Neural-network predictions for materials that may not exist:

ML-r2SCAN+rVV10 run on Ca6Y4Mg2Bi6P3 in I4/mmm finished: smallest principal value of unscreened ħω_p = 0.51 eV
ML-r2SCAN meta-GGA run on TaVGe₆ in P222₁ finished: smallest principal value of unscreened ħω_p = 2.26 eV
ML-r2SCAN meta-GGA run on YAu₃Ga in Pnma finished: smallest principal value of unscreened ħω_p = 3.35 eV
ML-r2SCAN meta-GGA run on Ba2Mg3PdSn4 in P-4m2 finished: smallest principal value of unscreened ħω_p = 1.91 eV
ML-r2SCAN meta-GGA run on LiMn₂Al in Fm-3m finished: smallest principal value of unscreened ħω_p = 3.13 eV
ML-r2SCAN meta-GGA run on YCu2Si2 in I4/mmm finished: smallest principal value of unscreened ħω_p = 4.76 eV
ML-r2SCAN meta-GGA run on Zr3Ni7Sb4 in C2/m finished: smallest principal value of unscreened ħω_p = 1.83 eV
ML-r2SCAN meta-GGA run on Y₃Zn₄Ga₇ in C2/m finished: smallest principal value of unscreened ħω_p = 3.43 eV
ML-r2SCAN meta-GGA run on Ba₂₃Sr₂Pt₇Au₈ in Cmmm finished: smallest principal value of unscreened ħω_p = 1.44 eV
ML-r2SCAN meta-GGA run on SrCaAu₂Sn₂ in P-3m1 finished: smallest principal value of unscreened ħω_p = 3.47 eV
ML-r2SCAN meta-GGA run on Ba₂Pd₂GaAu in Ibam finished: smallest principal value of unscreened ħω_p = 1.58 eV
ML-r2SCAN meta-GGA run on ZrPtB4 in Pbam finished: smallest principal value of unscreened ħω_p = 2.82 eV
ML-r2SCAN+rVV10 run on Y₂InSe in R-3m finished: smallest principal value of unscreened ħω_p = 3.30 eV
ML-r2SCAN+rVV10 run on Sr₃Pd₄Bi₂ in C2/m finished: smallest principal value of unscreened ħω_p = 0.66 eV
ML-r2SCAN meta-GGA run on YPd₆Ag in P4/mmm finished: smallest principal value of unscreened ħω_p = 4.07 eV
ML-r2SCAN meta-GGA run on Ta₁₉C₂₀ in P4/m finished: smallest principal value of unscreened ħω_p = 5.44 eV
ML-r2SCAN meta-GGA run on Y₃AsP₂ in P-3m1 finished: smallest principal value of unscreened ħω_p = 1.84 eV
ML-r2SCAN meta-GGA run on Ni6TlInN2 in Fm-3m finished: smallest principal value of unscreened ħω_p = 2.97 eV
ML-r2SCAN meta-GGA run on CaPrCu₂P₂ in P-3m1 finished: smallest principal value of unscreened ħω_p = 1.51 eV
ML-r2SCAN meta-GGA run on Cu₄Co₃Ga in I4/mmm finished: smallest principal value of unscreened ħω_p = 5.24 eV
ML-r2SCAN meta-GGA run on Ba₂In₃AgAu₆ in Amm2 finished: smallest principal value of unscreened ħω_p = 3.31 eV
ML-r2SCAN meta-GGA run on CeCoSi₂Ge in F-43m finished: smallest principal value of unscreened ħω_p = 2.13 eV
ML-r2SCAN meta-GGA run on Nb₄CuIr₅ in P4/mmm finished: smallest principal value of unscreened ħω_p = 4.93 eV
ML-r2SCAN meta-GGA run on V3MoGa2C2 in P3m1 finished: smallest principal value of unscreened ħω_p = 1.96 eV